ML estimates for known or invented materials (not first-principles results):

crystal & theory & remark & valence band offset ΔE$_{v}$ (positive if lower in K$_{0.5}$Na$_{0.5}$SbO$_{3}$) [eV] \\
\hline
Sr$_{0.5}$Pb$_{0.5}$Ti$_{0.75}$Ge$_{0.25}$O$_{3}$/Na$_{0.5}$K$_{0.5}$SbO$_{3}$ heterostructure on CaHf$_{0.75}$Ge$_{0.25}$O$_{3}$(001) & an ML model of a dielectric-dependent hybrid + spin-orbit coupling & this method failed a lab check & 1.6 \\